Predictions of a model fitted to DFT:

Crystal; Symmetry; Functional; Bulk modulus [GPa]
ZrTi2Ag4P4; Pm; ML-r2SCAN meta-GGA; 108
C2Hf3S2Zr; #156; ML-r2SCAN meta-GGA; 183
Be3Fe2Zn; #140; ML-r2SCAN meta-GGA; 139
CuK3N4P4; #161; ML-r2SCAN meta-GGA; 36.2
V10Nb; C2/m; ML-r2SCAN meta-GGA; 154
AgCu5Ga2Pd2Sc5Zn; #1; ML-r2SCAN meta-GGA; 112
Mg4O7V3; #139; ML-r2SCAN+U; 175
Ag4Al3La2Mg; #115; ML-r2SCAN meta-GGA; 74